A fitted model's guesses for materials that may not exist (not calculations)

cubic CsHgF₃(110) with a cubic yttrium dodecaboride (111) overlayer by ML-r2SCAN+rVV10 (remark: this method failed a lab check) -> work of separation 2.39 J/m²
monoclinic La₃ONSe₂ (C2/m, No. 12), (001) surface plane, from the bulk band edges by ML-r²SCAN -> ionization energy 5.46 eV
β-Al₁.₂₅In₀.₂₅Ga₀.₅O₃/β-Ga₁.₂₅Al₀.₇₅O₃ heterojunction, (2̄01) orientation, at the in-plane lattice constant of β-Al₀.₂₅Ga₁.₇₅O₃ by an ML model of a dielectric-dependent hybrid with spin–orbit coupling (remark: this method failed a lab check) -> hole barrier from the first layer into the second 0.02 eV
ScAg₄ contact on InGaAs₂(110) by ML-r²SCAN -> interface energy 0.20 J/m²
hexagonal Ta₂AlC(0001)/hexagonal copper scandium oxide (112̄0) interface by ML-r2SCAN+rVV10 with HSE06 band edges (remark: this method failed a lab check) -> electron barrier 1.43 eV
magnesium(0001)/rock salt-type zirconium carbide (001) by ML-r2SCAN+rVV10 (remark: this method failed a lab check) -> work of separation 1.58 J/m²
Al₀.₀₆₂₅In₀.₉₃₇₅P/Al₀.₃₇₅Ga₀.₆₂₅As₀.₀₆₂₅Sb₀.₉₃₇₅ heterojunction, (001) orientation, at the in-plane lattice constant of In₀.₅₆₂₅Ga₀.₄₃₇₅As by ML-HSE06 with spin–orbit coupling (remark: this method failed a lab check) -> electron barrier from the first layer into the second 0.58 eV
rhombohedral AgMo₆C (R3̄m, No. 166) by ML-LDA -> formation energy 0.09 eV/atom
hexagonal Sr₁₇O₁₈ (P6̄m2, No. 187), (0001) surface plane by ML-r²SCAN -> ionization energy 3.52 eV
lead hafnate/La₀.₅Y₀.₅Al₀.₇₅Ga₀.₂₅O₃ heterojunction, (001) orientation, at the in-plane lattice constant of K₀.₅Na₀.₅TaO₃ by an ML model of a dielectric-dependent hybrid with spin–orbit coupling (remark: this method failed a lab check) -> electron barrier from the first layer into the second 2.77 eV
amorphous HfMgAlOx (Hf:Mg:Al = 80:15:5) by ML-r²SCAN (remark: a learned potential made the glass) -> static dielectric constant 17.9
orthorhombic AgCuGd₃ (Cmcm, No. 63), (010) surface plane by ML-r²SCAN -> surface energy 0.94 J/m2
SnTe3RhAu (P4/mmm) by ML-HSE06 -> predicted band gap 0.00 eV
Ba6Fe25S27 (P-4m2), neutral S vacancy, S-rich by ML-r²SCAN -> formation energy 3.01 eV
NiScIO6 (P-31c), O migration by the vacancy mechanism, charge: -2, path: the easiest by ML-r2SCAN+rVV10 on a learned potential's paths -> migration barrier 1.19 eV
amorphous Nb₀.₅₆Al₀.₃₇La₀.₀₇Ox by ML-r²SCAN (remark: a learned potential made the glass) -> static dielectric constant 16.6
tetragonal Sc₂NAs (P4/nmm, No. 129), (110) surface plane by ML-r²SCAN -> work function 3.70 eV
Pb₀.₅Ca₀.₅HfO₃/lanthanum scandate heterojunction, (001) orientation, at the in-plane lattice constant of BaTiO₃ by an ML model of a dielectric-dependent hybrid with spin–orbit coupling (remark: this method failed a lab check) -> hole barrier from the first layer into the second 1.07 eV
rhombohedral Pd₃GeO₈ (R3̄m, No. 166) by ML-r2SCAN and HSE06 -> electronic permittivity 6.20
YGe contact on AlGaN₂(101̄0) by ML-r2SCAN with HSE06 band edges (remark: this method failed a lab check) -> electron barrier 1.79 eV
In₀.₃₇₅Al₀.₆₂₅As₀.₃₇₅P₀.₆₂₅/Al₀.₆₂₅In₀.₃₇₅P heterojunction, (001) orientation, at the in-plane lattice constant of AlAs₀.₉₃₇₅P₀.₀₆₂₅ by ML-HSE06 with spin–orbit coupling (remark: this method failed a lab check) -> hole barrier from the first layer into the second 0.23 eV
orthorhombic calcium orthostannate (010) on a cubic silver hexafluoroantimonate (110) substrate by ML-r2SCAN+rVV10 with HSE06 band edges -> valence offset (film less substrate) 0.42 eV
amorphous Al70Sr20H10 oxide by an ML model of a learned potential -> density 3.25 g/cm³
monoclinic Pd₄SiP₂ (C2/c, No. 15) by ML-r²SCAN -> plasma frequency 3.48 eV